Estimates for ideal, clean interfaces

* cubic Mo3Ga(100)/δ-Ni2Si(001) stack: estimated r2SCAN+rVV10 work of separation 4.71 J/m²